Estimates from a network trained on simulations for possibly hypothetical materials (not simulated directly).

With ML-r2SCAN+rVV10, quasi-harmonic to first order, we obtain for tetragonal CdAg2GeS4 (I-42m) a r2SCAN-calculated average linear thermal expansivity at T = 300 K of 5.1 ×10⁻⁶ K⁻¹. With ML-r2SCAN, quasi-harmonic to first order, we obtain for orthorhombic Cu3Nb (Pmmn) a r2SCAN-calculated average linear thermal expansivity at T = 300 K of 11.1 ×10⁻⁶ K⁻¹. Calculations on monoclinic Ta4NiCuO12 (C2) with ML-r2SCAN, quasi-harmonic to first order yield a r2SCAN-calculated average linear thermal expansivity at T = 300 K of 5.1 ×10⁻⁶ K⁻¹. Calculations on triclinic Ag3RbTe2 (P-1) with ML-r2SCAN+rVV10 yield a mean linear CTE at 300 K of 23.9 ×10⁻⁶ K⁻¹.